Machine-learning estimates, not calculations

Q: What does ML-predicted r2SCAN+rVV10 give for an Ir$_3$Ge$_7$(100) [Im-3m]/YSi$_2$(10-10) [P6/mmm] junction?
A: The work of separation is 1.89 J/m².

Task: estimate the ML-predicted r2SCAN+rVV10 result for a KSmS$_2$(10-14) [R-3m]/SnSe(010) [Cmcm] junction.
Answer: work of separation 0.52 J/m²

Q: What does ML-predicted r2SCAN+rVV10 give for Im-3m Fe(100) on Pnma Pd3B(010)?
A: The work of separation is 3.28 J/m².

Task: estimate the ML-predicted r2SCAN+rVV10 result for a Ni$_2$Si(101) [Pnma]/Ir(100) [Fm-3m] junction.
Answer: work of separation 5.06 J/m²

Q: What does ML-predicted r2SCAN+rVV10 give for P63/mmc Sr(10-10) on Pnma TiB(001)?
A: The work of separation is 1.89 J/m².

Q: What does ML-predicted r2SCAN+rVV10 give for Pm-3n Cr3Si(110) on F-43m TaRuSb(110) (remark: this method failed a lab check: work of separation)?
A: The work of separation is 4.36 J/m².

Q: What does ML-predicted r2SCAN+rVV10 give for Y(0001) on top of MgO(110) (remark: this method failed a lab check: a work of adhesion's change between two substrates)?
A: The work of separation is 2.32 J/m².

Q: What does ML-predicted r2SCAN+rVV10 give for an Au(111) [Fm-3m]/NiAl(110) [Pm-3m] junction?
A: The work of separation is 2.75 J/m².

Q: What does ML-predicted r2SCAN+rVV10 give for a NbN(100) [Fm-3m]/Co$_2$MnSn(100) [Fm-3m] junction?
A: The work of separation is 3.3 J/m².

Q: What does ML-predicted r2SCAN+rVV10 give for P63/mmc Hf(0001) on Pm-3m Pd3Sn(111)?
A: The work of separation is 4.11 J/m².

Q: What does ML-predicted r2SCAN+rVV10 give for a MoC(10-10) [P-6m2]/BaSnO$_3$(100) [Pm-3m] junction (remark: this method failed a lab check: work of separation)?
A: The work of separation is 1.78 J/m².

Task: estimate the ML-predicted r2SCAN+rVV10 result for a RuAl(110) [Pm-3m]/GaGeTe(0001) [R-3m] junction (remark: this method failed a lab check: work of separation).
Answer: work of separation 1.04 J/m²